Estimates, from a fitted model

# ML-estimated thermal conductivity [W/(cm K)]
Cd2Si0.87Ge0.13 0.039
FeSbSc 0.066
Li3Mg2Ge2As5 0.032
TiI4O12 0.013
Ru3S 0.08
NaZnCl3 0.010
NbSnSe 0.044
InSe0.5S0.5 0.032
RbSe 0.008
SiC0.98Sn0.02 1.6
La6CdCo15 0.08
ZnH6Fe2SO6 0.015
B0.98P0.02 0.55
Li3FePCO7 0.022
Sb2SiZn 0.13
K3PSSe3 0.0076
Zr0.9Ti0.1CoSb 0.12
RbPd 0.18
Li3W0.03Te0.97HO4 0.015
CuAl1.4Ge0.6S4 (Fd-3m) 0.017
CsDy2Ag3S5 0.0062
Ba2IrSe4 0.011
CuCo0.62Sn1.38S4 0.011
Pb0.7Ge0.3S 0.0060
Mo0.99Bi0.01O3 0.058
CdSi0.3Ge0.7P2 (I-42d) 0.064
Ho1.98Co0.02O3 0.073
La4As4Se6O7 0.018
Ge2PtN2 0.15
ZrTeH2O6 0.040
NaY0.7Lu0.3F4 0.036
olivine-type ZnLu2S4 0.033